| crystal | symmetry | method | result |
|---|---|---|---|
| K4FrH5 | R-3m | ML-r²SCAN+rVV10 | m_h* (∥ c) 1.7 mₑ |
| Ca₃TiFeCoNi₃O₁₁ | R-3c | ML-r²SCAN+U | bulk modulus −V(∂P/∂V) 162 GPa |